ML-HSE06 with spin-orbit coupling gives Ca1 I1 Na2 Sb1 [P4/nmm, No. 129] an estimated band gap of 1.39 eV.
ML-HSE06 predicts that the Co$_\text{Zr}$ defect in ordered BaZr$_{0.5}$Ti$_{0.5}$O$_{3}$ [Fm$\bar{3}$m, No. 225] (remark: further charges may be stable) has a (0/+) charge transition level above the VBM of 0.53 eV.
ML-r2SCAN gives crystalline W$_{3}$ZrC$_{4}$ on HfO$_{2}$ (remark: a learned potential made the glass; this method failed a lab check) an effective gate work function φ$_{m}$,eff of 4.05 eV.
ML-HSE06 gives the V$_\text{Ge}$ defect in ordered MgSn$_{0.5}$Ge$_{0.5}$As$_{2}$ [I$\bar{4}$, No. 82] (remark: further charges may be stable) a (0/+) charge transition level above the VBM of 0.29 eV.
ML-r2SCAN gives crystalline Cr$_{3}$IrZr$_{4}$ on ZrO$_{2}$, with 2 O/nm² at the interface (remark: a learned potential made the glass; this method failed a lab check) an effective gate work function φ$_{m}$,eff of 3.60 eV.
ML-r2SCAN predicts that an Ag1 Ba1 Li2(112) slab [Pnna, No. 52] has an E$_{vac}$ − E$_{F}$ of 2.65 eV.
ML-r2SCAN+rVV10 predicts that BL TaWS$_{4}$ (remark: this method failed a lab check) has an ideal work of separation of 0.378 J/m^2.
ML-r2SCAN+rVV10 predicts that monolayer PtTe2 on Rh(111) has a work of adhesion W$_{adh}$ for rigid separation of 2.02 J/m^2.
ML-r2SCAN predicts that Al1 N2 Zr1 [R$\bar{3}$m, No. 166] has an estimated band gap of 0.00 eV.
ML-r2SCAN predicts that Cu2 Ga3 La2 [Cmcm, No. 63] has a plasma frequency of 2.74 eV.
ML-r2SCAN predicts that an Ag1 La1 O6 Ti2(01$\bar{1}$5) slab [R32, No. 155] has a γ$_{surf}$ of 1.04 J/m^2.
ML-HSE06 gives Se vacancy in Na4Zn7Ga4HgSe16 [R32] (remark: further charges may be stable) a (-/0) charge transition level above the VBM of 2.00 eV.
ML-r2SCAN+rVV10 predicts that the AuIn$_{2}$(111)/1L-PtTe$_{2}$ contact has a work of adhesion W$_{adh}$ for rigid separation of 0.62 J/m^2.
ML-r2SCAN+rVV10 gives Ag2Se [P21/c] an estimated band gap of 0.00 eV.
ML-r2SCAN+D3 gives non-crystalline Se-As-Te-Al (34 at.% As, 14 at.% Te and 5 at.% Al, balance Se) (remark: a learned potential made the glass) an estimated band gap E$_{g}$ excluding band-tail states of 1.48 eV.
ML-r2SCAN with hybrid band edges gives the 1L-WSe$_{2}$–Ga$_{0.6}$Sc$_{0.4}$O$_{1.5}$ interface (remark: a learned potential made the glass; this method failed a lab check) a conduction band offset of the insulator with respect to the semiconductor of 0.57 eV.